Approximate values from a learned model for possibly hypothetical materials:

amorphous Al46Hf42Zr12 oxide was studied in ML-DFT-r2SCAN (remark: a learned potential made the glass), where its static k value equals 15.0.

Within an ML model of a dielectric-dependent hybrid with spin–orbit coupling, the LaGaO₃/KTaₓSb₁₋ₓO₃ (x = 0.5) heterojunction, strained to La₀.₅Y₀.₅ScO₃ (001) (remark: this method failed a lab check) is found to have a band offset VBM(LaGaO₃) − VBM(KTa₀.₅Sb₀.₅O₃) of 0.34 eV.

A (221̄) slab of YMnInO₅ in No. 8 (from the bulk band edges) was studied in ML-DFT-HSE06, where its valence band maximum below the vacuum level equals 7.27 eV.

Within ML-DFT-r2SCAN, ScSbO₄ in No. 109 is found to have a shear modulus of elasticity of 97 GPa.